Properties predicted by machine learning:

At the ML-r²SCAN level, Nb4GaFe (space group Pbca) shows a Re(ε) at 633 nm of -1.4.
According to ML-r²SCAN, the Sc-Nb-Cu-Sn compound Sc4Nb15Cu6Sn10 (space group #123) has a Re(ε) at 633 nm of 3.0.
According to ML-r²SCAN, AlTa4O2As (space group #187) has a Re(ε) at 633 nm of 3.8.
According to ML-r²SCAN, Ni2CoTe (nickel cobalt telluride) (space group #123) has a Re(ε) at 633 nm of -3.5.